crystal & space group & functional & magnetic moment [μB/atom] \\
\hline
Y3CuNi3As3Rh4 & P63/mmc & ML-DFT-r2SCAN & 0.001 \\
CuMg₂Zn₃ & P6₃/mmc & ML-DFT-r2SCAN & 0.000 \\
Gd₃O₇Pa & C222₁ & ML-DFT-r2SCAN & 0.000 \\
AlBi₃O₆ & P2 & ML-r2SCAN+rVV10 & 0.000 \\